crystal & theory & remark & electron barrier from the first layer into the second [eV] \\
\hline
junction between KNbO$_3$ and Ag$_{0.5}$K$_{0.5}$TaO$_3$, coherently strained to (001)-oriented Ba$_{0.5}$Sr$_{0.5}$TiO$_3$ & an ML model of a dielectric-dependent hybrid + SOC & this method failed a lab check & 0.8 \\
junction between Bi$_{0.5}$Y$_{0.5}$InO$_3$ and KSb$_{0.5}$Ta$_{0.5}$O$_3$, coherently strained to (001)-oriented SrTiO$_3$ & an ML model of a dielectric-dependent hybrid + SOC & this method failed a lab check & -0.1 \\